Estimated by a model fitted to DFT

With estimated r2SCAN+rVV10, we obtain for R-3c ZnCO3(10-14) on Pmmn CrSBr(001) a work of separation of 0.27 J/m².
With estimated r2SCAN+rVV10, we obtain for the Pb (111) (Fm-3m)/CoSn2 (100) (I4/mcm) interface a work of separation of 1.2 J/m².
Calculations on the MgB2 (10-11) (P6/mmm)/CuAu (001) (P4/mmm) interface with estimated r2SCAN+rVV10 yield a work of separation of 3.13 J/m².
With estimated r2SCAN+rVV10, we obtain for the Na3Sb (0001) (P63/mmc)/AlGaN2 (010) (Pmc21) [wurtzite (10-10)] interface a work of separation of 0.92 J/m².